Estimated by a model fitted to DFT

Crystal & Space group & System & Theory & Migration barrier [eV] \\
\hline
β-N4Si3 & - & S_i migration, q = +2 & ML-estimated HSE06 & 0.71 \\
rhombohedral FOY & - & Pt_i migration, q = +2 & ML-estimated r2SCAN & 1.91 \\
ordered zinc-blende Si0.5Ge0.5 & - & I_i migration, q = +3 & estimated r2SCAN & 2.01 \\
tetragonal O2Zr & - & Zn_i migration, q = +2 & surrogate r2SCAN & 1.67 \\
zinc-blende SeZn & - & diffusion of Zn-site Ta via Zn vacancies, q = +1 & ML-predicted r2SCAN & 1.75 \\
TiO2 & P42/mnm & F migration by the interstitial mechanism, rutile, charge -1 & estimated HSE06 & 0.44 \\
bixbyite O3Sc2 & - & Ca_i migration, q = +2 & ML-estimated HSE06 & 1.8 \\
wurtzite BeO & - & diffusion of Be-site Y via Be vacancies, q = -1 & ML-estimated r2SCAN & 2.51 \\
rock-salt MgO & - & Ag_i migration, q = 0 & ML-estimated r2SCAN & 0.37 \\
SiC & F-43m & In migration by the vacancy mechanism, 3C, on Si's site, paired with a vacancy of Si, charge -2 & surrogate r2SCAN & 4.13 \\
CdTe & F-43m & Ge migration by the interstitial mechanism, zinc-blende, charge +2 & ML-r2SCAN & 0.81 \\
orthorhombic F3Y & - & Cr_i migration, q = +3 & surrogate r2SCAN & 1.81 \\